Rough figures, taken from calculations and perturbed at random

{"compound": "GaN (gallium nitride)", "system": "Ca_Ga–Li_i complex", "method": "approximate hybrid DFT (HSE06)", "binding energy of the complex (p-type limit, EF = Ev, energy cost of separating the pair) [eV]": -0.06}
{"compound": "ferroelectric orthorhombic HfO2", "system": "Al_Hf–V_O complex", "method": "approximate hybrid DFT (HSE06)", "binding energy of the complex (neutral pair from neutral constituents, energy cost of separating the pair) [eV]": 3.96}
{"compound": "C", "space_group": "Fd-3m", "system": "B_C–Ge_C complex", "method": "approximate hybrid DFT (HSE06)", "binding energy of the complex (neutral pair from neutral constituents, energy cost of separating the pair) [eV]": 0.56}
{"compound": "bixbyite In2O3", "space_group": "Ia-3", "system": "Si on In's site next to Ti on In's site", "method": "approximate hybrid DFT (HSE06)", "binding energy of the complex (neutral pair from neutral constituents, energy cost of separating the pair) [eV]": -0.01}
{"compound": "GaAs (gallium arsenide)", "system": "Ga_As–O_As complex", "method": "approximate hybrid DFT (HSE06)", "remark": "the host may rearrange around O_As(-1)", "binding energy of the complex (n-type limit, EF = Ec, energy cost of separating the pair) [eV]": 0.08}
{"compound": "monoclinic ZrO2", "system": "Ga_Zr–Sc_Zr complex", "method": "approximate hybrid DFT (HSE06)", "binding energy of the complex ((Ga_Zr-Sc_Zr)[-2] formed from Ga_Zr[-1] + Sc_Zr[-1], energy cost of separating the pair) [eV]": -0.04}
{"compound": "AlN (aluminum nitride)", "system": "Ge_Al–Sc_Al complex", "method": "approximate hybrid DFT (HSE06)", "binding energy of the complex (neutral pair from neutral constituents, energy cost of separating the pair) [eV]": 0.46}
{"compound": "MgO (magnesium oxide)", "system": "B_Mg–Ti_Mg complex", "method": "approximate hybrid DFT (HSE06)", "remark": "B_Mg–Ti_Mg can rearrange into a lower defect", "binding energy of the complex (EF = Ev + Eg/2, energy cost of separating the pair) [eV]": 0.38}
{"compound": "beta-Ga2O3", "space_group": "C2/m", "system": "Fe_Ga–H_i complex", "method": "approximate hybrid DFT (HSE06)", "binding energy of the complex ((Fe_Ga-H_i)[+2] formed from Fe_Ga[+1] + H_i[+1], energy cost of separating the pair) [eV]": -0.37}
{"compound": "h-BN", "system": "O_N–O_N complex", "method": "approximate hybrid DFT (HSE06)", "binding energy of the complex ((O_N-O_N)[+1] formed from O_N[0] + O_N[+1], energy cost of separating the pair) [eV]": 0.45}
{"compound": "InGaZnO4 (indium gallium zinc oxide)", "space_group": "P2/m", "system": "Al_Zn–V_In complex, an ordered alloy", "method": "approximate hybrid DFT (HSE06)", "remark": "Al_Zn–v_In(+1) can rearrange into a lower defect; the host may rearrange around Al_Zn–v_In(+1); Al_Zn–v_In can rearrange into a lower defect; the host may rearrange around v_In(0)", "binding energy of the complex (p-type limit, EF = Ev, energy cost of separating the pair) [eV]": -0.04}
{"compound": "Si", "system": "V_Si–F_i complex", "method": "approximate hybrid DFT (HSE06)", "binding energy of the complex ((V_Si-F_i)[+1] formed from V_Si[0] + F_i[+1], energy cost of separating the pair) [eV]": 2.33}
{"compound": "ZnO (zinc oxide)", "system": "In_Zn–Si_Zn complex", "method": "approximate hybrid DFT (HSE06)", "binding energy of the complex ((In_Zn-Si_Zn)[+3] formed from In_Zn[+1] + Si_Zn[+2], energy cost of separating the pair) [eV]": -0.87}
{"compound": "cubic BAs", "space_group": "F-43m", "system": "Si_As–V_B complex", "method": "approximate hybrid DFT (HSE06)", "binding energy of the complex (neutral pair from neutral constituents, energy cost of separating the pair) [eV]": 0.55}
{"compound": "α-SnO", "system": "N_O–V_Sn complex", "method": "approximate hybrid DFT (HSE06)", "binding energy of the complex (neutral pair from neutral constituents, energy cost of separating the pair) [eV]": -0.65}
{"compound": "AlAs (aluminum arsenide)", "system": "V_Al–V_As complex", "method": "approximate hybrid DFT (HSE06)", "remark": "v_Al can rearrange into a lower defect", "binding energy of the complex ((V_Al-V_As)[0] formed from V_Al[-1] + V_As[+1], energy cost of separating the pair) [eV]": 2.4}
{"compound": "4H-SiC", "system": "As_Si–Mg_Si complex", "method": "approximate hybrid DFT (HSE06)", "binding energy of the complex ((As_Si-Mg_Si)[-1] formed from As_Si[+1] + Mg_Si[-2], energy cost of separating the pair) [eV]": 1.13}
{"compound": "rutile GeO2", "space_group": "P42/mnm", "system": "As_Ge–V_Ge complex", "method": "approximate hybrid DFT (HSE06)", "remark": "As_Ge–v_Ge can rearrange into a lower defect; v_Ge can rearrange into a lower defect", "binding energy of the complex (EF = Ev + Eg/2, energy cost of separating the pair) [eV]": 1.66}
{"compound": "β-Si3N4", "system": "C_N–Mg_Si complex", "method": "approximate hybrid DFT (HSE06)", "remark": "C_N–Mg_Si can rearrange into a lower defect", "binding energy of the complex (n-type limit, EF = Ec, energy cost of separating the pair) [eV]": -1.79}
{"compound": "α-quartz SiO2", "space_group": "P3221", "system": "Mg on Si's site next to S on O's site", "method": "approximate hybrid DFT (HSE06)", "binding energy of the complex (n-type limit, EF = Ec, energy cost of separating the pair) [eV]": 1.1}
{"compound": "Ge", "system": "Al_Ge–Sn_Ge complex", "method": "approximate hybrid DFT (HSE06)", "binding energy of the complex (p-type limit, EF = Ev, energy cost of separating the pair) [eV]": -0.33}
{"compound": "HfZrO4 (hafnium zirconium oxide)", "space_group": "Pc", "system": "W_Hf–V_Zr complex, an ordered alloy", "method": "approximate hybrid DFT (HSE06)", "remark": "v_Zr can rearrange into a lower defect; a level of W_Hf–v_Zr may be missing", "binding energy of the complex ((W_Hf-V_Zr)[0] formed from W_Hf[+2] + V_Zr[-2], energy cost of separating the pair) [eV]": 1.23}
{"compound": "alpha-Al2O3", "space_group": "R-3c", "system": "Ge_Al–V_O complex", "method": "approximate hybrid DFT (HSE06)", "remark": "Ge_Al–v_O can rearrange into a lower defect", "binding energy of the complex ((Ge_Al-V_O)[0] formed from Ge_Al[0] + V_O[0], energy cost of separating the pair) [eV]": 2.4}
{"compound": "hexagonal La2O3", "space_group": "P-3m1", "system": "N on O's site next to a vacancy of O", "method": "approximate hybrid DFT (HSE06)", "remark": "the host may rearrange around N_O(+2); a level of N_O–v_O may be missing", "binding energy of the complex ((N_O-V_O)[+4] formed from N_O[+2] + V_O[+2], energy cost of separating the pair) [eV]": -0.26}